Estimates, from a fitted model

# ML-estimated Debye temperature Θ_D [kelvin]; ML-estimated shear modulus [GPa]; ML-estimated bulk modulus K [GPa]; ML-estimated formation enthalpy [eV/atom]; ML-estimated volume per atom [Å³]
Nb0.93Mo0.07 270 36.1 178 -0.03 17.88
Pd0.08Rh0.92 450 132 256 0.02 13.86
La3Si6Ru8 380 81 154 -0.74 16.84
Pnma AlC2Ca2Li 540 53 72 -0.32 15.75
GaY3 250 29.5 52 -0.43 27.5
Mn4HfZr2Ge2C3 460 99 158 -0.57 13.15
NiSiRu 400 90 220 -0.51 12.09
V3HfRu 350 65 189 -0.25 15.25
SnNi2Ta 220 48.3 174 -0.30 14.46
AgGa2Pd2 250 39.6 125 -0.50 15.35
Ta0.98Zr0.02 260 68 195 -0.03 18.16
PdRh0.95Cr0.05O2 360 57 197 -0.78 11.80
Pt2Lu 250 79 196 -1.0 17.77
In4ZnAs4 240 28.0 57 -0.26 26.6
TiBSe 440 67 76 -1.1 14.01
Ti2Mg2Sb2OF2 310 40.8 80 -2.1 16.34